Estimated by a model fitted to DFT

ML-r2SCAN+rVV10 predicts that F-43m HfPdSn(110) on top of Fd-3m Bi2Sn2O7(110) has a work of separation of 1.71 J/m². ML-r2SCAN+rVV10 predicts that Pm-3m LaZn(100) on top of P6_3/mmc Hf(10-10) has a work of separation of 2.9 J/m². ML-r2SCAN+rVV10 gives Pm-3m ZrIr3(111) on top of C2/m TaTe2(20-1) a work of separation of 1.74 J/m². ML-r2SCAN+rVV10 gives Pbcm TlF(100) on P-3m1 BaMg2P2(0001) a work of separation of 0.56 J/m². ML-r2SCAN+rVV10 predicts that P6222 TaGe2(0001) on Pm-3m TiRu(110) has a work of separation of 4.11 J/m². ML-r2SCAN+rVV10 gives Nb(110) on an InTaO4(−111) (wolframite structure) substrate (remark: this method failed a lab check: a work of adhesion's change between two substrates) a work of separation of 2.59 J/m². ML-r2SCAN+rVV10 gives P6_3/mmc Ru(10-10) on top of Cmcm NbB(111) a work of separation of 5.5 J/m². ML-r2SCAN+rVV10 predicts that Pb(111) on a WSi2(101) (molybdenum disilicide structure) substrate (remark: this method has passed no lab check, and failed one on pairs that react) has a work of separation of 1.45 J/m². ML-r2SCAN+rVV10 gives Fe(110) on a CaSnO3(001) (orthorhombic perovskite structure) substrate (remark: this method failed a lab check: a work of adhesion's change between two substrates) a work of separation of 2.44 J/m². ML-r2SCAN+rVV10 gives I41/amd SrCu2O2(100) on 4H SiC(11-20) a work of separation of 2.53 J/m². ML-r2SCAN+rVV10 predicts that CuAu(101) on a SrMoO4(112) (scheelite structure) substrate (remark: this method failed a lab check: a work of adhesion's change between two substrates) has a work of separation of 0.68 J/m². ML-r2SCAN+rVV10 predicts that Pm-3m YPd3(100) on top of P-3m1 Ba5Ta4O15(0001) (remark: this method failed a lab check: work of separation) has a work of separation of 1.07 J/m². ML-r2SCAN+rVV10 predicts that Im-3m Cr(111) on top of F-43m ZnTe(110) (remark: this method failed a lab check: work of separation) has a work of separation of 1.63 J/m². ML-r2SCAN+rVV10 predicts that Imma BaAg2(011) on top of I4/mcm Nb5Ge3(101) has a work of separation of 1.69 J/m². ML-r2SCAN+rVV10 predicts that Pm-3m LaSn3(100) on top of Fm-3m ThSe(100) has a work of separation of 1.5 J/m². ML-r2SCAN+rVV10 predicts that P6_3/mmc Tc(10-11) on top of P6_3/mmc Cd(0001) has a work of separation of 2.77 J/m². ML-r2SCAN+rVV10 predicts that Pm-3m MgAu(111) on P6/mmm MgB2(10-10) has a work of separation of 2.34 J/m². ML-r2SCAN+rVV10 gives Pm-3m FeNi3(111) on R-3 MgPdF6(0001) (remark: this method failed a lab check: work of separation) a work of separation of 2.67 J/m². ML-r2SCAN+rVV10 predicts that Pca2_1 HfO2(110) on top of F-43m CdSe(110) has a work of separation of 0.78 J/m². ML-r2SCAN+rVV10 predicts that Pm-3m TmTl(110) on top of Fm-3m HfB12(110) has a work of separation of 3.41 J/m². ML-r2SCAN+rVV10 gives F-43m LiZnP(110) on top of Fm-3m Li2Te(111) a work of separation of 0.57 J/m². ML-r2SCAN+rVV10 predicts that Fm-3m CaF2(111) on Fm-3m K2PdCl6(111) has a work of separation of 0.38 J/m². ML-r2SCAN+rVV10 gives P-4m2 AlInAs2(001) [zincblende (100)] on top of Pbcn Rh2S3(100) a work of separation of 1.27 J/m². ML-r2SCAN+rVV10 gives Im-3m Li(100) on Fm-3m LiBr(100) (remark: this method failed a lab check: work of separation) a work of separation of 0.32 J/m². ML-r2SCAN+rVV10 gives R-3m Bi(01-15) on Fm-3m Cu(111) a work of separation of 1.51 J/m². ML-r2SCAN+rVV10 predicts that Cmcm SrSn(010) on top of Fm-3m ScB12(111) has a work of separation of 2.17 J/m². ML-r2SCAN+rVV10 gives P6_3/mmc Mg(10-11) on top of Fd-3m Ti2C(111) a work of separation of 2.67 J/m². ML-r2SCAN+rVV10 predicts that R-3m PtCoO2(0001) on Pm-3m Ni3Si(111) has a work of separation of 5.43 J/m². ML-r2SCAN+rVV10 predicts that Ni(001) on a LiYF4(112) (scheelite structure) substrate (remark: this method failed a lab check: a work of adhesion's change between two substrates) has a work of separation of 0.69 J/m². ML-r2SCAN+rVV10 predicts that C2 Ni5Ge3(100) on Fm-3m VN(100) has a work of separation of 2.43 J/m². ML-r2SCAN+rVV10 predicts that Cmcm HfTe5(010) on top of F-43m BeTe(111)B (remark: this method failed a lab check: work of separation) has a work of separation of 0.16 J/m². ML-r2SCAN+rVV10 gives Cmcm TiSi2(021) on top of Pnma MoGe2(001) a work of separation of 3.05 J/m².